Crystal & Space group & Case & Theory & Remark & Result \\
\hline
TiN(001) on BaWO4(101) (scheelite structure) & - & - & ML-r²SCAN+rVV10 with HSE06 band edges & - & electron barrier height 1.13 eV \\
Hf3RhPd2Al3 & P-62m & - & ML-r2SCAN meta-GGA & - & ΔH_f -0.81 eV/atom \\
Ba3 O1 Si1 & Imma, No. 74 & Baᵢ diffusion, ion charge: 2, path: the easiest & ML-HSE06 on a learned potential's paths & - & migration energy barrier 0.06 eV \\
Ba7 Ca1 Se20 Zn12(110) slab & C2/m, No. 12 & - & ML-r2SCAN meta-GGA & - & surface energy γ 0.47 J/m2 \\
BaBr₂ (001)/ilmenite-type CaSnO₃ (011̄2), lattice match 2 & - & - & ML-r²SCAN+rVV10 & this method failed a lab check & work of separation per unit area 0.67 J/m2 \\
Fe5Pd10S3 & Cmmm & - & ML-r2SCAN meta-GGA & - & free-carrier plasma frequency 2.66 eV \\
Pd8GaAs2 & Cmce & - & ML-r2SCAN meta-GGA & - & shear modulus 39.2 GPa \\
CdCN₂ (011̄2) covered by CaTe (100) & - & - & ML-r²SCAN+rVV10 with HSE06 band edges & - & valence-band offset (film minus the substrate) 1.33 eV \\